ML estimates for materials that may not exist (not calculations)

compound & symmetry & functional & remark & result \\
\hline
Ba2 Ca12 Ga3 Mg6 Si1 & P4/nmm, #129 & ML-r²SCAN & - & volume-normalized absorption cross section of a small nanosphere in water (700–1350 nm) 6.64 μm²/μm³ \\
Ga5 Mg2 O23 Sm6 Y3 & I222, #23 & ML-r²SCAN & - & maximum longitudinal piezoelectric modulus e 0.12 C/m² \\
a-Si$_{0.6}$Lu$_{0.4}$O$_x$N$_y$ (N/(N+O) = 0.19) & - & ML-r2SCAN with HSE06's shift & a learned potential made the glass; this method failed a lab check & index of refraction at 633 nm 1.803 \\
cubic thorium mononitride (100) on a tetragonal AgLaOS (001) substrate, coincidence cell 3 & - & ML-r2SCAN+rVV10 & - & minimum distance across the interface d$_{min}$ 2.43 Å \\
Cs2Dy2In2HgSe3S5 & C2 & ML-r2SCAN+rVV10 and r2SCAN & - & abs(d$_h$) 0.95 pC/N \\
Co4 Ge1 Sb3 V4 & P$\bar{4}$3m, #215 & ML-r²SCAN & - & magnetic moment per atom 0.228 μB/atom \\
InAlN (In fraction 0.0625)/InGaN (In fraction 0.25) heterojunction grown on AlN(0001) & - & ML-HSE06 + spin-orbit coupling & - & estimated E$_g$(In$_{0.25}$Ga$_{0.75}$N) 2.14 eV \\
Fe7Hf3O15 & P-1 & ML-r2SCAN+U & - & crystallographic density D$_x$ 6.88 g/cm3 \\
Mg1 Sc2 Si3 & P6/mmm, #191 & ML-r²SCAN & - & imaginary dielectric function ε$_2$ (interband only) at 5 eV 10.5 \\
a-Ge$_{52}$Sb$_{10}$Se$_{17}$Te$_{21}$ & - & ML-r2SCAN+rVV10 & a learned potential made the glass & average CN 3.2 \\
Ir4 Re4 Y1 & P4$_2$/n, #86 & ML-r²SCAN & - & bulk modulus B 293 GPa \\
Ga4 Pd1 Pt3 Sr2 & P$\bar{4}$m2, #115 & ML-r²SCAN & - & electronic density of states at the Fermi level N(E$_F$) 0.477 per eV per atom \\
Cs1 P2 S3 Sc1 Se4 & C2, #5 & ML-r2SCAN+rVV10 shifted to the HSE06 gap & - & n(0) 2.34 \\
La5Hg3Te3Se12 & R-3 & ML-r2SCAN+rVV10 & - & N(E$_F$) with SOC 0.129 per eV per atom \\
La1 Pt2 & Fd$\bar{3}$m, #227 & ML-r²SCAN & - & ZPVE 18.5 meV/atom \\
In1 Mo1 Zn1 & P$\bar{1}$, #2 & ML-r²SCAN & - & imaginary dielectric function ε$_2$ (interband only) at 5 eV 10.4 \\